## Mg3Al2InCu3P3 (space group P3m1)
ML-r2SCAN results
incompressibility K: 79 GPa

## ScHfIrPd (space group F-43m)
ML-r2SCAN results
D(E_F) with spin-orbit interaction: 0.583 per eV per atom

## AgRh4Ga6 (space group P-6m2)
ML-r2SCAN results
Pugh ratio (K/G): 3.83

## NaCaAlAs2 (space group Cmc21)
ML-r²SCAN+rVV10 results
energy offset of the second conduction band from the first: 0.49 eV

## LiAsF6 (space group R-3)
ML-r2SCAN results
minimum phonon thermal conductivity: 0.97 W/m-K

## ZnSe2 (space group Pnnm)
ML-r2SCAN results
heat capacity per unit mass at constant volume and 298 K: 0.323 J g⁻¹ K⁻¹

## MgCu6Si2 (space group P4/mmm)
ML-r2SCAN results
absorptive part ε_2 of the complex permittivity for 633 nm light: 14.8

## Al3Co2RhZn3 (space group P-62m)
ML-r2SCAN results
estimated E_g^SOC: 0.00 eV

## Bi2MoO6 (space group P21212)
ML-r²SCAN and r²SCAN+rVV10 results
normal-incidence reflectivity from ε_∞: 0.171

## ordered Sr0.25Ca0.75O (space group Pm-3m), interstitial Mg
ML-r²SCAN, against HSE06's band edges results
depth of the deepest CTL from the closest band edge: 0.65 eV

## Ag9Zn2Sn (space group P4/mmm)
ML-r2SCAN results
lowest unscreened intraband plasma energy over electric-field directions: 6.84 eV

## VFe4Ni12Mo (space group Pm)
ML-r2SCAN results
cohesive energy: 4.81 eV per atom

## BeCdPF (space group P4/nmm)
ML-r²SCAN shifted to the HSE06 gap results
refractive index for 589 nm light polarised normal to the c axis: 3.03

## La3MgGaTe7 (space group P63)
ML-r²SCAN+rVV10 results
estimated lowest direct bandgap: 1.54 eV

## Sr6SnPt4 (space group Cmcm), (100) slab
ML-r2SCAN results
mean in-plane tensile surface stress: 0.44 N/m

## Sc4C2SnAu (space group P-6m2)
ML-r2SCAN results
Pugh ratio (K/G): 1.81